Estimated by a model fitted to DFT

Crystal	Symmetry	System	Functional	Remark	Result
B4 ZnO	-	Ag_Zn-Ni_i complex	ML-estimated HSE06	shallow levels aren't counted	transition level above valence band (+1/0) 1.41 eV
silicon	-	Mg on Si's site next to interstitial Co	ML-HSE06	shallow levels aren't counted	transition level above valence band (0/-1) 0.44 eV
α-Al2O3	-	C_O-Ta_Al pair	ML-estimated HSE06	shallow levels aren't counted	ε(+8/+6) referenced to the valence band edge 0.58 eV
CaF2	Fm-3m	first-neighbour pair formed by a single Ta atom replacing Ca and substitutional In on the Ca site	ML-predicted HSE06	shallow levels aren't counted	ε(+3/+2) referenced to the valence band edge 4.68 eV
α-quartz SiO2	P3221	one Y atom in place of a host Si atom paired with substitutional Ga on the Si site at nearest-neighbour distance	estimated HSE06	shallow levels aren't counted	E(0/-1) − E_VBM 1.96 eV
monoclinic HfO2	-	B_Hf-C_i complex	ML-estimated HSE06	shallow levels aren't counted	ε(-1/-3) above the valence band maximum 4.14 eV
cubic BN	-	substitutional Ge on the B site next to Ta on the B sublattice	ML-predicted HSE06	shallow levels aren't counted	thermodynamic charge transition level (+2/+1) from the valence band 3.29 eV
beta-Ga2O3	C2/m	Ti_Ga-Li_i pair	surrogate HSE06	shallow levels aren't counted	transition level above valence band (+2/+1) 3.11 eV
rutile TiO2	-	Ge_Ti-Mg_Ti pair	surrogate HSE06	shallow levels aren't counted	position of the 0/-2 level above the VBM 0.5 eV
wurtzite AlN	-	Se_N-W_Al pair	ML-predicted HSE06	shallow levels aren't counted	transition level above valence band (+3/+2) 1.72 eV
monoclinic ZrO2	-	vacancy of Zr next to interstitial Co	ML-predicted HSE06	shallow levels aren't counted	thermodynamic -1/-2 level above the valence band 2.23 eV
zinc-blende GaSb	-	B atom occupying a Ga site paired with substitutional K on the Ga sublattice	estimated HSE06	shallow levels aren't counted	transition level above valence band (0/-1) 0.24 eV